Surrogate-model predictions

[ML-predicted r²SCAN+rVV10] WN(0001)/Nb₃Te(100) interface: work per unit area to separate the interface into two free surfaces = 4.5 J/m^2
[ML-predicted r²SCAN+rVV10] Cu₂GeTe₃(010)/ZnSb₂O₆(101) interface (remark: this method failed a lab check: work of separation): work per unit area to separate the interface into two free surfaces = 0.59 J/m^2
[ML-predicted r²SCAN+rVV10] FeAl₃Si₂(100)/DyCl₃(001) interface (remark: this method failed a lab check: work of separation): work per unit area to separate the interface into two free surfaces = 0.42 J/m^2
[ML-predicted r²SCAN+rVV10] ZrTe₅(010)/ZrGe(001) interface: work per unit area to separate the interface into two free surfaces = 1.04 J/m^2